Within ML-r2SCAN meta-GGA, Y4AgAl (F-43m) is found to have a small-sphere absorption in water over the 700–1350 nm range of 5.68 μm²/μm³.
Within ML-r2SCAN meta-GGA, tetragonal Zn₂AgIn₇ (P4̄m2) is found to have a small-sphere absorption in water over the 700–1350 nm range of 1.40 μm²/μm³.
Within ML-r2SCAN meta-GGA, hexagonal MnSi (P6/mmm) is found to have a small-sphere absorption in water over the 700–1350 nm range of 4.98 μm²/μm³.
Within ML-r2SCAN meta-GGA, monoclinic La₂Ti₂Zn₃ (C2/m) is found to have a small-sphere absorption in water over the 700–1350 nm range of 4.34 μm²/μm³.
Within ML-r2SCAN meta-GGA, orthorhombic CaCoTc (Imm2) is found to have a small-sphere absorption in water over the 700–1350 nm range of 4.07 μm²/μm³.
Within ML-r2SCAN meta-GGA, Mg5Tc (Cm) is found to have a small-sphere absorption in water over the 700–1350 nm range of 4.49 μm²/μm³.
Within ML-r2SCAN meta-GGA, tetragonal ZrIr₄Zn₈ (I4/mmm) is found to have a small-sphere absorption in water over the 700–1350 nm range of 5.90 μm²/μm³.
cubic Ba₂IrPtSi₂ (Fm3̄m) was studied in ML-r2SCAN meta-GGA, where its small-sphere absorption in water over the 700–1350 nm range equals 7.93 μm²/μm³.
Within ML-r2SCAN meta-GGA, trigonal Hf₃Zn₇Ga₂ (P3) is found to have a small-sphere absorption in water over the 700–1350 nm range of 4.71 μm²/μm³.
tetragonal ErPt₂Ga₂ (P4/nmm) was studied in ML-r2SCAN meta-GGA, where its small-sphere absorption in water over the 700–1350 nm range equals 4.95 μm²/μm³.
Within ML-r2SCAN meta-GGA, orthorhombic HfNb₂Al₃In₁₀GaGe (Pmmm) is found to have a small-sphere absorption in water over the 700–1350 nm range of 3.22 μm²/μm³.
Within ML-r2SCAN meta-GGA, monoclinic Sr₂CoSn (P2₁/m) is found to have a small-sphere absorption in water over the 700–1350 nm range of 6.55 μm²/μm³.
Within ML-r2SCAN meta-GGA, cubic HfTiZnAl (F4̄3m) is found to have a small-sphere absorption in water over the 700–1350 nm range of 5.06 μm²/μm³.
Within ML-r2SCAN meta-GGA, tetragonal K₂Ni₃CuTe₄ (P4̄m2) is found to have a small-sphere absorption in water over the 700–1350 nm range of 14.3 μm²/μm³.
Within ML-r2SCAN meta-GGA, tetragonal Y₁₆Hf₄Pt₁₅O₅ (P4/mmm) is found to have a small-sphere absorption in water over the 700–1350 nm range of 6.91 μm²/μm³.
Within ML-r2SCAN+rVV10, tetragonal AuIn₂S₄ (P4̄2m) is found to have a small-sphere absorption in water over the 700–1350 nm range of 12.1 μm²/μm³.